Estimates from a network trained on simulations for real and hypothetical materials (not first-principles results):

compound, method, remark, work of interfacial separation [J/m²]
P63/mmc AuSn(0001) on R-3m PtCoO2(0001), ML-r²SCAN+rVV10, this method failed a lab check, 4.0
YPt2(100) [Fd-3m] deposited on NiAs(10-10) [P63/mmc], ML-r²SCAN+rVV10, this method failed a lab check, 2.6
HoHg(100) [Pm-3m] deposited on SrZnF4(001) [I41/a], ML-r²SCAN+rVV10, this method failed a lab check, 2.8
K2HgO2(001) [I4/mmm] deposited on TiC(100) [Fm-3m], ML-r²SCAN+rVV10, this method failed a lab check, 0.4
P63/mmc MoTe2(0001) on P-4m2 InGaAs2(100) [zincblende (110)], ML-r²SCAN+rVV10, this method failed a lab check, 0.3
V2GaC(0001) [P63/mmc] deposited on HfS2(0001) [P-3m1], ML-r²SCAN+rVV10, this method failed a lab check, 2.2
MoP(0001) [P-6m2] deposited on V(110) [Im-3m], ML-r²SCAN+rVV10, this method failed a lab check, 6.0
SrBi2O4(100) [C2/m] deposited on W2C(010) [Pbcn], ML-r²SCAN+rVV10, this method failed a lab check, 1.8
K3OI(100) [Pm-3m] deposited on PtCoO2(01-12) [R-3m], ML-r²SCAN+rVV10, this method failed a lab check, 1.4
Ba5Sb4(001) [Cmce] deposited on LiH(100) [Fm-3m], ML-r²SCAN+rVV10, this method failed a lab check, 0.3
Pd2B(101) [Pnnm] deposited on MoP(10-11) [P-6m2], ML-r²SCAN+rVV10, this method failed a lab check, 3.2
NdPt2(100) [Fd-3m] deposited on MoN(11-20) [P63mc], ML-r²SCAN+rVV10, this method failed a lab check, 3.1
PrMg(110) [Pm-3m] deposited on Cd2GeAs4(100) [Pnma], ML-r²SCAN+rVV10, this method failed a lab check, 2.1
Fm-3m HfC(100) on I4/mcm CuAl2(211), ML-r²SCAN+rVV10, this method failed a lab check, 2.2
"ZrO2(100) [P42/nmc] deposited on Cu2ZnSnS4(001) [I-4], lattice match 2", ML-r²SCAN+rVV10, this method failed a lab check, 1.2
LiPd(0001) [P-6m2] deposited on Ba2ZnAs2(010) [Ibam], ML-r²SCAN+rVV10, this method failed a lab check, 1.3